Properties predicted by machine learning for materials that may not exist.

crystal  symmetry  case  method  remark  result
MnSi–ZnO(101̄0) interface  -  -  ML-r2SCAN with HSE06 band edges  this method failed a lab check  n-type Schottky barrier height -0.12 eV
orthorhombic BaGeO₃(001)/orthorhombic MgTi₂O₅(001) heterojunction  -  -  ML-r2SCAN+rVV10 with HSE06 band edges  -  ΔEv (film relative to the substrate) -0.70 eV
Al11O15N  P1  -  ML-r²SCAN  -  isotropic average of the lattice thermal conductivity tensor at 300 K without isotopic disorder (phonon Boltzmann equation, r2SCAN meta-GGA) 29.6 W/(m K)
NiTiP  P6̄2m  -  ML-HSE06  -  estimated VBM–CBM gap 0.00 eV
Ag–β-Ga₂O₃(100) interface  -  -  ML-r²SCAN  -  interfacial energy 1.38 J/m2
Si–Al–O–N glass (19.3 at.% Si, 18.5 at.% Al, 54.1 at.% O and 8.1 at.% N)  -  -  ML-r2SCAN with HSE06's shift  a learned potential made the glass; this method failed a lab check  estimated Eg (Tauc) 5.85 eV
Y–Zr–O glass (22.2 at.% Y, 14.8 at.% Zr and 63 at.% O)  -  -  ML-r2SCAN+rVV10  a learned potential made the glass  Young's modulus (Y) 124 GPa
monolayer ZrS3 on Al(110)  -  -  ML-r2SCAN+rVV10  -  unrelaxed separation energy per unit area 1.38 J/m2
C₃H₇MnNO₆  Pna2₁  (010) slab, from the bulk band edges  ML-r2SCAN+U  -  IP 5.54 eV
lead in platinum at 600 K  -  -  ML-r²SCAN  -  free energy change per solute atom on segregation from the bulk to grain boundaries -0.58 eV
tetragonal Ti₂N(210)/chalcopyrite AgAlTe₂(103), fit 4  -  -  ML-r2SCAN+rVV10  this method failed a lab check  work of interfacial separation 2.23 J/m2
single-layer PdS₂ in contact with ZrSiSe  -  -  ML-r2SCAN+rVV10  -  unrelaxed separation energy per unit area 0.28 J/m2
Cr₃Sc₂O₁₂  P1̄  -  ML-r²SCAN  -  bulk elastic modulus 35.4 GPa
Am2GeI2  R-3m  -  ML-r2SCAN+rVV10  -  bulk elastic modulus 22.1 GPa
InFeSb2  P-4m2  -  ML-HSEsol  -  low-frequency dielectric constant 18.9
Rh₅Fe₂Sn  Pbam  -  ML-r²SCAN  -  Drude plasma frequency 3.18 eV
HfPr₃As₂F₇  P6₃/mmc  -  ML-r²SCAN  -  bulk elastic modulus 112 GPa
FeB₃O₆  C2/c  -  ML-PBEsol+U  -  low-frequency dielectric constant 10.2
Y2Mg3Cu9  C222  -  ML-r²SCAN  -  estimated VBM–CBM gap 0.00 eV
Te–Hf–Si–O glass (14.3 at.% Te, 11.3 at.% Hf, 7.7 at.% Si and 66.7 at.% O)  -  -  ML-r2SCAN+rVV10  a learned potential made the glass  Young's modulus (Y) 66 GPa
AlₓGa₁₋ₓP (x = 0.5625)/InₓAl₁₋ₓP (x = 0.25) heterojunction, pseudomorphic on In₀.₀₄₈Ga₀.₉₅₂As(001)  -  -  ML-HSE06+SOC  this method failed a lab check  ΔEv (first layer relative to the second layer) 0.20 eV
GaZr  Cmcm  (010) slab  ML-r2SCAN+rVV10  -  electron work function 3.26 eV
BiP₁₅Br₄₈  Cm  (021) slab  ML-r2SCAN+rVV10  -  specific surface energy 0.15 J/m2
Sn₃Pd₃Ni₄  Cm  -  ML-r²SCAN  -  formation energy per atom -0.24 eV atom⁻¹
Cu  Fm-3m  dilute Fe solute  ML-r²SCAN  -  solution energy referenced to the solute's elemental chemical potential 0.73 eV
O₅S  C2/c  temperature: 300  ML-r2SCAN+rVV10  -  isotropic average of the lattice thermal conductivity tensor at 300 K without isotopic disorder (phonon Boltzmann equation, r2SCAN meta-GGA) 1.76 W/(m K)
Au3Sn  Pmmn  (011) surface  ML-r²SCAN  -  specific surface energy 0.56 J/m2
Cr₃Al₂KS₈  R3m  temp. 300 K  ML-r²SCAN  -  isotope-pure lattice thermal conductivity (LTC) 6.2 W/(m K)
Hg₄Lu₅Ca₉Te₁₃Se₃  R3̄m  -  ML-r2SCAN+rVV10  -  shear modulus G 23.1 GPa
Pm-3m YPd3(111) on I-42d AgGaTe2(101)  -  -  ML-r2SCAN+rVV10  this method failed a lab check  work of interfacial separation 1.71 J/m2
single-layer ZrS₃ in contact with PtTe  -  -  ML-r2SCAN+rVV10 with HSE06 band edges  this method failed a lab check  n-type Schottky barrier height 0.26 eV
NaCaSeF  P4/nmm  (102) slab  ML-r2SCAN+rVV10  -  IP 4.30 eV